Estimates for ideal, clean interfaces

According to ML-predicted r²SCAN+rVV10, Fm-3m Pt(110) on P2/c GdTaO4(010) (remark: this method failed a lab check: work of separation) has an interface separation energy of 1.12 J m⁻². At the ML-predicted r²SCAN+rVV10 level, MgPd(110) [Pm-3m]/tin(100) [I41/amd] shows an interface separation energy of 1.74 J m⁻². According to ML-predicted r²SCAN+rVV10, I4/mmm Pt2Si(101) on Fm-3m MgO(100) (remark: this method failed a lab check: work of separation) has an interface separation energy of 0.82 J m⁻². At the ML-predicted r²SCAN+rVV10 level, Ti3AlN(100) [Pm-3m]/gallium arsenide (100) [F-43m] (remark: this method failed a lab check: work of separation) shows an interface separation energy of 2.85 J m⁻². At the ML-predicted r²SCAN+rVV10 level, titanium aluminide (101) [P4/mmm]/magnesium(10-11) [P63/mmc] shows an interface separation energy of 2.09 J m⁻². At the ML-predicted r²SCAN+rVV10 level, Ti(0001) on LiAlO2(100) (γ-LiAlO2 structure) (remark: this method failed a lab check: a work of adhesion's change between two substrates) shows a work of interfacial separation per unit area of 1.28 J m⁻². According to ML-predicted r²SCAN+rVV10, R-3c Zr3O(0001) on I4/mcm CuAl2(211) has an interface separation energy of 3.62 J m⁻². According to ML-predicted r²SCAN+rVV10, Pnma ZrGe(110) on P-4m2 AlInP2(001) [zincblende (100)] (remark: this method failed a lab check: work of separation) has an interface separation energy of 1.52 J m⁻². At the ML-predicted r²SCAN+rVV10 level, nickel arsenide (10-10) [P63/mmc]/SrMg2Bi2(10-11) [P-3m1] (remark: this method failed a lab check: work of separation) shows an interface separation energy of 0.8 J m⁻². At the ML-predicted r²SCAN+rVV10 level, I4/m Ga2Te5(100) on Cmc21 Cs2Se3(110) shows an interface separation energy of 0.53 J m⁻². At the ML-predicted r²SCAN+rVV10 level, Cu3Al(001) [Pmmn]/vanadium(110) [Im-3m] shows an interface separation energy of 3.89 J m⁻². According to ML-predicted r²SCAN+rVV10, C2/m Al2O3(100) on Pm-3m TlBr(110) has an interface separation energy of 0.51 J m⁻².